# Machine-learning estimates for possibly hypothetical materials (not calculations)

At the ML-r2SCAN with HSE06 band edges level, V on Ga's site in RuGa2 [Fddd] (in the growth that favours it most) (remark: further charges may be stable) shows a formation energy for E_F in the middle of the band gap of 1.34 eV.
According to ML-PBEsol, the (190) surface plane of orthorhombic Bi1 Pt3 Sb2 [Cmcm, no. 63] has a WF of 4.56 eV.
According to ML-r2SCAN with HSE06 band edges, Cd on Mg's site in MgZn2Cd6O9 [P1] (in the growth that favours it most) (remark: further charges may be stable) has a formation energy for E_F in the middle of the band gap of 0.10 eV.
According to ML-r2SCAN+rVV10 with HSE06 band edges, ScAlN2(010) (Pmc21) [wurtzite (10-10)] with a SrMg(100) (Pm-3m) overlayer (remark: this method failed a lab check) has an n-type Schottky barrier height of 1.75 eV.
At the ML-r2SCAN+rVV10 level, non-crystalline In2O3–SiO2–MgO (44.9 mol% In2O3, 36.2 mol% SiO2, 18.8 mol% MgO) (remark: a learned potential made the glass) shows a density of 5.39 g cm⁻³.
At the ML-r2SCAN level, non-crystalline Si0.82Sn0.18O1.83N0.12 (remark: a learned potential made the glass) shows a static relative permittivity ε_r of 5.32.
According to ML-r2SCAN, triclinic Re1 S4 Tc1 Tl2 [P1, no. 1] has a r2SCAN electronic dielectric constant of 10.1.
According to ML-r2SCAN with HSE06's shift, non-crystalline Te74Sb12Se9Ge5 (remark: a learned potential made the glass; this method failed a lab check) has an estimated Tauc-plot optical bandgap of 0.55 eV.
According to ML-r2SCAN+rVV10, a film of Ni(111) on FeB-structured HfSi(111) (remark: this method failed a lab check) has a W_sep of 4.09 J m⁻².
At the ML-r2SCAN+rVV10 level, double-layer Ca(OH)2 (remark: this method failed a lab check) shows a work of separation W_sep of 0.461 J m⁻².
At the ML-r2SCAN level, amorphous Ga42Zn29In23Ag6 oxide (remark: a learned potential made the glass) shows a static relative permittivity ε_r of 13.4.
At the ML-r2SCAN level, SbO(AsO4) [C2/c] (at 300 K) shows a κ_L (isotopically pure) of 8.2 W/m-K.
At the ML-r2SCAN level, Sc4AuNi12 [Im-3m] shows a bulk elastic modulus of 164 GPa.
According to ML-r2SCAN+rVV10, 1L SnSe on a Tl(10-10) electrode has an unrelaxed work of separation W_sep of 0.50 J m⁻².
At the ML-r2SCAN level, a dilute Pd solute in hexagonal iridium [P63/mmc, no. 194] shows an enthalpy of solution from the pure element of 0.56 eV.
At the ML-r2SCAN+rVV10 with HSE06 band edges level, a film of Nb(110) on Ga2O3(01−12) (corundum type) shows an n-type Schottky barrier height of 0.63 eV.
According to an ML model of a dielectric-dependent hybrid + spin-orbit coupling, the junction between β-Al1.25In0.5Ga0.25O3 and β-Ga2O3, coherently strained to (001)-oriented β-In0.25Ga1.75O3 (remark: this method failed a lab check) has a conduction-band offset (β-Ga2O3 minus β-Al1.25In0.5Ga0.25O3) of -0.51 eV.
According to ML-HSE06 on a learned potential's paths, sodium diffusion via vacancies in orthorhombic sodium tetraselenophosphate [Pmn21, no. 31] (ion charge: 1, path: the easiest) has a migration barrier of 0.23 eV.
At the ML-r2SCAN level, (La,Sm)O_x-inserted amorphous SiO2/HfO2 (inserted cations: 75% La, 25% Sm) (remark: a learned potential made the glass; this method failed a lab check; the HfO2 is largely crystalline) shows a threshold-voltage change (ΔV_TH) of -0.613 V.
At the ML-HSE06 with spin-orbit coupling where it matters, averaged at 300 K, over all directions level, orthorhombic Ce1 Li8 S6 [P21212, no. 18] shows a ⟨m_h*⟩ (HSE06) of 2.07 m0.
According to ML-r2SCAN+rVV10, non-crystalline Al0.78Zr0.22O1.34N0.18 (remark: a learned potential made the glass) has a density of 3.79 g cm⁻³.
At the ML-r2SCAN level, cubic Ba3 Cd7 Lu2 Na14 O20 [F-43m, no. 216] shows a bulk elastic modulus of 75 GPa.
According to ML-r2SCANh, monoclinic Na1 O6 Si2 Tb1 [P21/c, no. 14] has an E_form of -3.22 eV per atom.
At the ML-r2SCAN+rVV10 level, non-crystalline C30H28N15Si27 (mass density 2.730 g cm⁻³) (remark: a learned potential made the glass) shows an E-modulus of 238 GPa.